According to ML-HSE, BrF (space group Cmcm, #63) has an ε_inf of 3.61.
According to ML-r²SCAN+U, Ni3HfV3O11 (space group Cc, #9) has a predicted bandgap energy of 0.92 eV.
At the ML-r²SCAN+rVV10 with HSE06 band edges level, YTaO4(010) (M′-fergusonite type) covered by Fe(110) shows a φ_Bn of 1.14 eV.
According to ML-r²SCAN, Zn3Ir2Au (space group P4/mmm) has a ΔH_f of -0.24 eV per atom.
At the ML-r²SCAN level, SrYAgSe3 (space group Cmcm) shows a static dielectric constant of 16.7.
At the ML-r²SCAN level, LaY3CuAu3Si4 (space group P-6m2) shows a ΔH_f of -0.84 eV per atom.
At the ML-r²SCAN level, NaSrHfTaO6 (space group F-43m, #216) shows a G of 110 GPa.
At the ML-RPBE level, the (10-11) facet of Bi3Se4 (space group R-3, #148) shows an E_ads(C) from RPBE of 4.05 eV.
At the ML-r²SCAN level, a stack with a mixed oxide of cerium (75%) and tantalum (25%) between amorphous SiO2 and amorphous HfO2 (remark: a learned potential made the glass; this method failed a lab check; the HfO2 is largely crystalline) shows a ΔV_T of -0.473 V.
According to ML-r²SCAN, the (1 0 1) facet of LiTaS5 (space group P21/c, #14) has a specific surface energy of 0.16 J/m².
At the ML-r²SCAN+rVV10 with HSE06 band edges level, a cubic ErSb(100)/cubic Ag3PO4(100) stack (remark: this method failed a lab check; 4f levels left out) shows a φ_Bn of 0.22 eV.
At the ML-r²SCAN+rVV10 level, YFBr2 (space group Cmcm, #63) shows an incompressibility of 29.9 GPa.
At the ML-r²SCAN level, Te8Ru9O16 (space group P-6m2) shows an incompressibility of 118 GPa.
At the ML-r²SCAN+rVV10 with HSE06 band edges level, an orthorhombic YGe(001)/orthorhombic MgB4(100) stack (remark: this method failed a lab check) shows a φ_Bn of 0.94 eV.
At the ML-r²SCAN+rVV10 with HSE06 band edges level, a bcc W(110)/monoclinic HfSe3(001) stack (remark: this method failed a lab check) shows a φ_Bn of 0.01 eV.
According to ML-r²SCAN, Zr5ZnSn3 (space group Cmcm, #63) has a Drude plasma frequency of 2.63 eV.
According to ML-r²SCAN, InGeNbO6 (space group P42nm) has a conduction-band effective mass of 0.98 m_e.
At the ML-r²SCAN level, Nb3Sb (space group I-42m, #121) shows an incompressibility of 172 GPa.
At the ML-HSE level, Cu4Fe2O5 (space group Pc, #7) shows a predicted bandgap energy of 1.71 eV.
According to ML-r²SCAN+rVV10, SrYRbSe3 (space group P21/m, #11) (temp. 300 K) has a lattice thermal conductivity κ_l in the absence of isotopic disorder of 2.01 W/(m·K).
According to ML-r²SCAN+U, SrZnFe(AuO4)2(O2) (space group P-1, #2) has a conduction-band effective mass of 6.3 m_e.
According to ML-r²SCAN with HSE06's shift, a-S-Sb-Se (14 at.% Sb and 12 at.% Se, balance S) (remark: a learned potential made the glass; this method failed a lab check) has a predicted Tauc gap of 1.82 eV.
At the ML-r²SCAN with HSE06 band edges level, TaNi2 on a SiGe(110) substrate (remark: this method failed a lab check) shows a φ_Bn of 0.65 eV.
According to ML-r²SCAN+rVV10, ZrN(001) (rock salt type) covered by Os(0001) (remark: this method failed a lab check) has an ideal work of separation (W_sep) of 3.54 J/m².